Estimates, from a fitted model

For each compound: ML-estimated volume per atom [Å³/atom]; ML-estimated thermal conductivity [W/(m K)]; ML-estimated formation enthalpy [eV atom⁻¹]; ML-estimated melting temperature T_m [K]; ML-estimated incompressibility [GPa]
KNdV2H4CO7: 11.59 1.86 -2.01 1100 60
RbSe2NO4Cl2: 20.1 0.78 -0.78 490 15
K2Mg2(TeO4)3: 13.81 2.71 -1.80 1400 90
Er2ScB6C3: 10.32 26.0 -0.61 2600 160
Tl2Se3: 28.1 0.54 -0.23 650 22
ErAsO4: 12.83 9.2 -2.72 1900 140
TaH6I3C2O2: 17.49 1.44 -0.71 570 12
Co5Zr: 12.92 18.5 -0.21 1700 170